Estimates, from a fitted model

For each compound: ML-estimated T_m [K]; ML-estimated Hill shear modulus [GPa]; ML-estimated thermal conductivity [W/mK]; ML-estimated Debye temperature [K]
InSBr₇ is 428 5.9 0.68 120
CeRb₃I₆ is 875 5.4 0.57 110
AsPbSe3 (P21/c) is 820 14.6 0.64 160
PdAg₂ is 1361 39.8 270 260
Y₆Ce₃Si₁₉ is 1683 45.5 21 370
YTe₁₃ is 779 15.2 4.3 160
Pt₃Ba₂O₈ is 1655 36.1 5.7 270
SnFeNa₂Se₄ is 940 10.8 1.2 180